Estimated by a model fitted to DFT

According to ML-predicted r2SCAN+rVV10, Pnma LaCrO3(110) on R-3m Sr3P2O8(0001) has a work per unit area to separate the interface into two free surfaces of 1.22 J m-2.

According to ML-predicted r2SCAN+rVV10, tetragonal MoSi₂(101) deposited on cubic HfN(100) has a work per unit area to separate the interface into two free surfaces of 2.47 J m-2.

At the ML-predicted r2SCAN+rVV10 level, an Os(0001) coating on Li₃PO₄(110) (lithiophosphate type) (remark: this method failed a lab check: a work of adhesion's change between two substrates) shows a reversible work per unit area to separate the interface into two free surfaces of 0.79 J m-2.

According to ML-predicted r2SCAN+rVV10, hexagonal TaS₂(0001) deposited on trigonal GeO₂(101̄0) (remark: this method failed a lab check: work of separation) has a work per unit area to separate the interface into two free surfaces of 0.56 J m-2.

At the ML-predicted r2SCAN+rVV10 level, cubic Pd(111) deposited on cubic Ni₃Ge(111) shows a work per unit area to separate the interface into two free surfaces of 3.87 J m-2.

According to ML-predicted r2SCAN+rVV10, tetragonal PbTiO₃(100) deposited on trigonal La₂O₂Se(011̄1) has a work per unit area to separate the interface into two free surfaces of 1.49 J m-2.

At the ML-predicted r2SCAN+rVV10 level, cubic Sr₃SnO(100) deposited on cubic Ag(110) shows a work per unit area to separate the interface into two free surfaces of 1.62 J m-2.

According to ML-predicted r2SCAN+rVV10, rhombohedral TlSbTe₂(112̄0) deposited on rhombohedral InF₃(101̄4) has a work per unit area to separate the interface into two free surfaces of 0.65 J m-2.